Learned estimates of DFT results for possibly hypothetical materials (not simulated directly)

Formula & Symmetry & System & Theory & Remark & Result \\
\hline
LaZn$_{4}$Pd$_{8}$ & P$\bar{6}$2m & - & ML-r²SCAN & - & plasma frequency 3.92 eV \\
Sm$_{2}$ThS$_{5}$ & Pnma & (001)-oriented surface & ML-r²SCAN & - & adsorption energy of H by r2SCAN 0.80 eV \\
Rb2H2Cl3F & Fmm2 & - & ML-r²SCAN & - & hole mass 3.5 m_e \\
amorphous Sm0.6Tb0.4O1.5 on GaN & - & - & ML-r2SCAN with hybrid band edges & a learned potential made the glass; this method failed a lab check; 4f levels left out & electron barrier 1.23 eV \\